Estimates, from a fitted model

# ML-estimated atomic volume Ω [Å³]; ML-estimated formation energy [eV/atom]
NaFeH<sub>4</sub>SO<sub>6</sub>F: 10.00, -1.5
La<sub>2</sub>Be<sub>2</sub>SiO<sub>7</sub>: 11.79, -3.5
Ce2P2AuSe: 23.1, -1.4
Ti<sub>2</sub>Hg<sub>6</sub>O<sub>7</sub>: 16.78, -1.5
Fe2ErB2C: 10.72, -0.46
Mg<sub>2</sub>Ti (space group P4/mmm): 20.7, -0.01
YNiGe<sub>2</sub>: 17.49, -0.75
Sn4OI6: 35.2, -0.65
Yb<sub>2</sub>SrGa<sub>2</sub>O<sub>7</sub> (space group I4/mmm): 12.00, -3.1
ScB2Rh2N: 10.93, -0.8
VIn<sub>2</sub> (space group Cmcm): 20.0, -0.02
Li<sub>2</sub>Tb<sub>2</sub>MoSe<sub>2</sub>F<sub>8</sub>: 15.02, -3.1
CoC19S2P4ClO4: 17.75, -0.02
ZnH<sub>4</sub>C<sub>6</sub>Br<sub>2</sub>In<sub>2</sub>: 16.63, -0.02
BaPdCl3.84B0.16: 26.9, -1.8
V<sub>2</sub>Si<sub>3</sub>Zn<sub>3</sub>O<sub>12</sub>: 10.31, -2.6